Machine-learning estimates, not calculations

1. cubic TiW(110) [bcc (110)]/fcc Au(100) junction: ML-predicted r²SCAN+rVV10 ideal work of separation (W_sep) 4.13 J/m²
2. interface between CuZn(110) and Ti5Si3(10−10): ML-predicted r²SCAN+rVV10 (remark: this method has passed no lab check, and failed one on pairs that react) separation work 3.48 J/m²
3. rock-salt TbAs(100)/tetragonal Hf2Ge(211) junction: ML-predicted r²SCAN+rVV10 ideal work of separation (W_sep) 1.83 J/m²
4. interface between Ce(111) and HfSi(210): ML-predicted r²SCAN+rVV10 (remark: this method has passed no lab check, and failed one on pairs that react) separation work 2.81 J/m²
5. P-3m1 PtTe2(0001) on P6/mmm TaB2(0001): ML-predicted r²SCAN+rVV10 ideal work of separation (W_sep) 2.05 J/m²
6. P-6m2 WC(10-11) on P63mc CdSe(11-20): ML-predicted r²SCAN+rVV10 (remark: this method failed a lab check: work of separation) ideal work of separation (W_sep) 1.88 J/m²
7. hexagonal Ti2AlC(0001)/tetragonal Pd4Se(001) junction: ML-predicted r²SCAN+rVV10 ideal work of separation (W_sep) 5.05 J/m²
8. Fm-3m Pb(110) on I41/amd Sn(101): ML-predicted r²SCAN+rVV10 ideal work of separation (W_sep) 0.97 J/m²
9. cubic HfW2(111)/perovskite Ti3AlC(111) junction: ML-predicted r²SCAN+rVV10 ideal work of separation (W_sep) 5.83 J/m²
10. half-Heusler TmNiSb(100)/orthorhombic RbO(001) junction: ML-predicted r²SCAN+rVV10 ideal work of separation (W_sep) 0.46 J/m²
11. P63/mmc Ti2GaC(0001) on P63/mmc SrIn2P2(0001): ML-predicted r²SCAN+rVV10 (remark: this method failed a lab check: work of separation) ideal work of separation (W_sep) 3.14 J/m²
12. interface between Ir(001) and OsB2(210): ML-predicted r²SCAN+rVV10 (remark: this method has passed no lab check, and failed one on pairs that react) separation work 4.37 J/m²